Values estimated by a neural network for possibly hypothetical materials (not first-principles results).

Compound, Symmetry, System, Functional, Diffusion barrier [eV]
Ti4MoN4, "I4/m, tetragonal", "V(N) migration, path: the easiest", ML-r²SCAN on a learned potential's paths, 3.54
η-carbide Nb4Ni2C, -, "V(C) migration, path: the easiest", ML-r²SCAN on a learned potential's paths, 3.41
Si2Ca3, "Cmc2_1, orthorhombic", "diffusion of interstitial Si, ion charge: 1, path: the easiest", ML-r²SCAN+rVV10 on a learned potential's paths, 0.82
Sr2SiS4, "P2_1/m, monoclinic", "V(Sr) migration, ion charge: 2, path: the easiest", ML-HSE06 on a learned potential's paths, 0.86
wesselsite (strontium copper tetrasilicate), -, "V(Sr) migration, ion charge: 2, path: the easiest", ML-r²SCAN on a learned potential's paths, 2.86
Tl4PuO5, "I4/m, tetragonal", "diffusion of interstitial O, ion charge: 1, path: the easiest", ML-HSE06 on a learned potential's paths, 0.85
scandium sesquioxide, "Pbcn, orthorhombic", "V(Sc) migration, ion charge: 3, path: the easiest", ML-HSE06 on a learned potential's paths, 2.07
Cu3Zn, "P6_3/mmc, hexagonal", "diffusion of interstitial Cu, path: the easiest", ML-r²SCAN on a learned potential's paths, 0.07
GaSnS2, "I4/mcm, tetragonal", "diffusion of interstitial S, path: the easiest", ML-r²SCAN+rVV10 on a learned potential's paths, 0.49
FeO2, P21/c, "O migration by the vacancy mechanism, charge: -2, path: the easiest", ML-r²SCAN+U on a learned potential's paths, 0.99
LiTl3Zr2S6, "C2/m, monoclinic", "V(Zr) migration, ion charge: 2, path: the easiest", ML-r²SCAN on a learned potential's paths, 1.62
Gd3V2SbPb6O18, C2/m, "Gd migration by the vacancy mechanism, charge: 3, path: the easiest", ML-r²SCAN on a learned potential's paths, 2.81
Ba4Zr3SiO12, "I4mm, tetragonal", "V(O) migration, ion charge: -2, path: the easiest", ML-r²SCAN on a learned potential's paths, 0.73
Ca3Ga2As4, "C2/c, monoclinic", "V(Ca) migration, ion charge: 2, path: the easiest", ML-HSE06 on a learned potential's paths, 0.87
Ba3CaGeN4, P213, "N migration by the vacancy mechanism, charge: -3, path: the easiest", ML-r²SCAN on a learned potential's paths, 1.13
BiInTe2, "R3m, rhombohedral", "diffusion of interstitial Te, path: the easiest", ML-r²SCAN+rVV10 on a learned potential's paths, 0.35
Ba4ZrHf3O12, "I4mm, tetragonal", "V(Ba) migration, ion charge: 2, path: the easiest", ML-HSE06 on a learned potential's paths, 3.90
Mo4Fe2N, "Fd-3m, cubic", "diffusion of interstitial Mo, path: the easiest", ML-r²SCAN on a learned potential's paths, 0.79
TmIn3Al8P12, "P1, triclinic", "V(Tm) migration, ion charge: 3, path: the easiest", ML-HSE06 on a learned potential's paths, 1.91
Mg7Ni3, "P6_3mc, hexagonal", "V(Mg) migration, path: the easiest", ML-r²SCAN on a learned potential's paths, 0.34
MgP2, "Cmc2_1, orthorhombic", "diffusion of interstitial Mg, ion charge: 2, path: the easiest", ML-r²SCAN on a learned potential's paths, 0.46
La4O3N2, "C2/m, monoclinic", "V(O) migration, ion charge: -2, path: the easiest", ML-r²SCAN on a learned potential's paths, 0.99
lutetium orthoaluminate, "Pnma, orthorhombic", "V(Lu) migration, ion charge: 3, path: the easiest", ML-HSE06 on a learned potential's paths, 3.86
Sc4SeS2, "R-3m, rhombohedral", "V(Sc) migration, path: the easiest", ML-r²SCAN+rVV10 on a learned potential's paths, 1.51